Machine-learning estimates, not calculations

Task: estimate the ML-predicted HSE06 result for the Ge_Mo-H_i pair in bulk 2H-MoS2.
Answer: binding energy for E_F pinned at the valence band's top 0.6 eV

Q: What does surrogate HSE06 give for the Pd_Si substitutional defect next to the Ni interstitial in diamond cubic Si [Fd-3m]?
A: The binding energy (positive if they attract) (Pd_Si(0) + Ni_i(0) → Pd_Si–Ni_i(0)) is 0.5 eV.

Task: estimate the ML-predicted HSE06 result for Mn on Hf's site next to Te on O's site in monoclinic HfO2 [P21/c].
Answer: pair binding energy at total charge +4 2.11 eV

Task: estimate the ML-HSE06 result for the 1NN complex of interstitial Ni with the S_C substitutional defect in 4H-SiC [P63mc].
Answer: energy gain upon S_C(0) + Ni_i(0) → S_C–Ni_i(0) 1.01 eV